Learned estimates of DFT results for real and hypothetical materials (not calculations)

ML-r2SCAN+rVV10 predicts that LiYHfON2 in #156 has a predicted VBM–CBM gap of 2.4 eV. an ML model of the study of a defect (r2SCAN+rVV10, against HSE06's band edges) predicts that a Si_{P} center in In2GaAlP4 in #82 (remark: further charges may be stable) has a ΔHf of the defect at EF = E_VBM + Eg/2 in its most favorable growth limit of 1.0 eV.